Machine-learning estimates, not calculations

| formula | functional | remark | ideal work of separation [J/m^2] |
|---|---|---|---|
| Pm-3m ScPt3(100) on I4/mmm Th2N2Te(101) | ML-r²SCAN+rVV10 | this method failed a lab check: work of separation | 1.6 |
| P63/mmc Tc(0001) on P6222 TaGe2(0001) | ML-r²SCAN+rVV10 | - | 4.2 |
| cubic SmRh (111)/tetragonal TiGa₃ (101) | ML-r²SCAN+rVV10 | - | 3.46 |
| I41md NbP(001) on R-3c FeBO3(10-14) | ML-r²SCAN+rVV10 | this method failed a lab check: work of separation | 2.65 |
| cubic iridium (110)/orthorhombic calcium titanate (001) | ML-r²SCAN+rVV10 | this method failed a lab check: work of separation | 1.87 |
| hexagonal lutetium (10-11)/hexagonal scandium diboride (0001) | ML-r²SCAN+rVV10 | - | 5.38 |
| rhombohedral antimony (0001)/cubic gallium phosphide (110) | ML-r²SCAN+rVV10 | this method failed a lab check: work of separation | 0.4 |
| rhombohedral nickel carbide (11-23)/cubic ZrW₂ (100) | ML-r²SCAN+rVV10 | - | 5.01 |
| ruthenium (0001) bonded to Sn-ended orthorhombic perovskite-type calcium stannate (010) | ML-r²SCAN+rVV10 | this method failed a lab check: a work of adhesion's change between two substrates | 2.34 |
| Pm-3m YPd3(111) on R-3c Ga2O3(0001) | ML-r²SCAN+rVV10 | this method failed a lab check: work of separation | 2 |
| tetragonal zinc gallium selenide (100)/orthorhombic yttrium orthoferrite (001) | ML-r²SCAN+rVV10 | - | 0.48 |
| hexagonal zinc sulfide (0001)A/trigonal GST (0001) | ML-r²SCAN+rVV10 | - | 0.29 |
| cubic neodymium monoselenide (100)/cubic magnesium sulfide (100) | ML-r²SCAN+rVV10 | this method failed a lab check: work of separation | 0.6 |
| Fm-3m PrH2(111) on I41/amd TbPO4(110) | ML-r²SCAN+rVV10 | this method failed a lab check: work of separation | 1.07 |
| cubic YZn (110)/tetragonal neodymium oxytelluride (103) | ML-r²SCAN+rVV10 | this method failed a lab check: work of separation | 1.26 |
| orthorhombic chromium monoboride (010)/orthorhombic Sr₃As₄ (010) | ML-r²SCAN+rVV10 | this method failed a lab check: work of separation | 2.56 |
| cubic indium arsenide (100)/cubic HfPdSn (100) | ML-r²SCAN+rVV10 | - | 2.47 |
| P6/mmm YSi2(10-10) on R-3c AlF3(11-20) | ML-r²SCAN+rVV10 | this method failed a lab check: work of separation | 0.48 |
| cubic vanadium (100)/orthorhombic Bi₂GeO₅ (100) | ML-r²SCAN+rVV10 | this method failed a lab check: work of separation | 4.11 |
| cubic copper tantalum telluride (100)/tetragonal palladium(II) selenide (001) | ML-r²SCAN+rVV10 | - | 1.08 |
| hexagonal zirconium monotelluride (10-10)/hexagonal lanthanum fluoride selenide (10-14) | ML-r²SCAN+rVV10 | this method failed a lab check: work of separation | 0.38 |
| trigonal silver subfluoride (10-10)/hexagonal hafnium (0001) | ML-r²SCAN+rVV10 | - | 4.29 |
| Pnma ZrPtGe(001) on Pm-3m Pd3Sn(100) | ML-r²SCAN+rVV10 | - | 3.66 |
| monoclinic Cu₆Sn₅ (001)/trigonal Sb₂Te (0001) | ML-r²SCAN+rVV10 | - | 0.82 |
| AgMg (110) bonded to B-ended aluminium diboride-type scandium diboride (0001) | ML-r²SCAN+rVV10 | this method has passed no lab check, and failed one on pairs that react | 3.24 |
| P21212 Pd7Se4(010) on P6/mmm YSi2(11-20) | ML-r²SCAN+rVV10 | - | 2.58 |
| P6/mmm ScB2(11-20) on P42/n Zr3Si(100) | ML-r²SCAN+rVV10 | - | 4.06 |
| hexagonal indium nitride (10-10)/tetragonal barium molybdate (101) | ML-r²SCAN+rVV10 | - | 0.9 |
| rhombohedral neodymium aluminate (10-14)/orthorhombic zinc silicon nitride (010) | ML-r²SCAN+rVV10 | - | 2.05 |
| cubic sodium chloride (110)/rhombohedral RbPrSe₂ (10-14) | ML-r²SCAN+rVV10 | - | 0.38 |
| trigonal zirconium diselenide (0001)/monoclinic niobium pentoxide (001) | ML-r²SCAN+rVV10 | - | 0.21 |
| hafnium (0001) bonded to Hf-ended orthorhombic perovskite-type strontium hafnate (010) | ML-r²SCAN+rVV10 | this method failed a lab check: a work of adhesion's change between two substrates | 1.97 |